# Machine-learning estimates for known or invented materials (not calculations)

K4ErInI2F8 in P-1 / ML-r2SCAN+rVV10 / electron effective mass 0.59 m_0
crystalline Mo3BeC4 on amorphous HfO2 / ML-DFT (r2SCAN) (remark: a learned potential made the glass; this method failed a lab check) / WF_eff 4.30 eV
lithium fluoride (100)/c-BN (100) interface / ML-r2SCAN+rVV10 (remark: this method failed a lab check) / work of separation per unit area 1.01 J/m^2
interface between niobium (110) and strontium stannate (001) / ML-r2SCAN+rVV10 with HSE06 band edges / Schottky barrier Φ_n -0.23 eV
triclinic Sr4In3I6N3F4 in P-1, No. 2 / ML-DFT (r2SCAN) / effective mass (holes) 3.14 m_0
Ca2Pd2Zn15 in R-3m / ML-DFT (r2SCAN) / estimated band gap 0.00 eV
orthorhombic H6IrPb2I3 in Fmmm, No. 69 / ML-r2SCAN+rVV10 / effective mass (holes) 0.58 m_0
crystalline zirconium nitride/a-ZrO2, with 4.5 O/nm² at the interface / ML-DFT (r2SCAN) (remark: a learned potential made the glass) / unrelaxed work of adhesion 5.29 J/m^2
tetragonal CsAu2BaPt2 in P4/nmm, No. 129, (0 0 1) slab / ML-r2SCAN+rVV10 / E_vac − E_F 1.49 eV
silver indium selenide (101)/Bi2GeO5 (100) interface / ML-r2SCAN+rVV10 (remark: this method failed a lab check) / work of separation per unit area 0.74 J/m^2
Ba4Ca8Te9SeS2 in Ama2, (100) surface / ML-DFT (r2SCAN) / surface energy 0.41 J/m^2
a-Ga2O3-In2O3-SnO2 (29.9 mol% In2O3 and 29.1 mol% SnO2, balance Ga2O3) / ML-DFT (r2SCAN) (remark: a learned potential made the glass) / dielectric constant κ (static) 13.9
a-Al2O3-ZrO2-SiO2-Nb2O5 (molar ratio 23.8:35.4:28.6:12.2) / ML-r2SCAN with HSE06's shift (remark: a learned potential made the glass; this method failed a lab check) / estimated Tauc optical gap 4.60 eV
BaCu2O2 (001)/lead telluride (111) heterostructure / ML-r2SCAN+rVV10 with HSE06 band edges / E_v(BaCu2O2) - E_v(PbTe) -0.54 eV
Sc2CdS4 in P-3m1 / ML-hybrid DFT (HSE06) / estimated band gap 2.37 eV
cubic Rb2KP in F-43m, No. 216, P_K + K_P antisite pair, charge: 0 / ML-DFT (r2SCAN) / swap energy ΔE_swap for two nearby atoms 2.16 eV